Predictions of a model fitted to DFT for possibly hypothetical materials (not calculations)

1. Cs5SnBi2P in No. 62: ML-r2SCAN shear modulus 5 GPa